This document contains no calculations or measurements, only machine-learned estimates of what each named method would give. Some random noise has been added.

As for Pd on Si's site next to Sn on Si's site in diamond cubic Si (Fd-3m), the pair binding energy (isolated defects minus complex) for neutral pair from neutral constituents with surrogate DFT-HSE06 comes out at 0.5 eV.
Note that the surrogate DFT-r2SCAN relaxed work of separation (impurity left on the energetically preferred surface) for Ta(110) bonded to Pd₂Si(101̄1) (Fe2P structure) with an amount of S equivalent to 1/4 ML in between (remark: not checked against measurements) is about 1.40 J/m2.
For the relaxed separation energy per unit area for the interface between Cu(111) and ZnTiO₃(0001) (ilmenite structure) containing F at 1.5 atoms per nm² (remark: this method failed a lab check: a work of adhesion's change between two substrates), the surrogate r²SCAN+rVV10 value is 1.1 J/m2.
The short answer is that the surrogate DFT-HSE06 complex binding energy (positive = bound) for neutral defects for the Ti_{Ca}–Ti_{i} center in CaF2 (Fm-3m) is 0.9 eV.
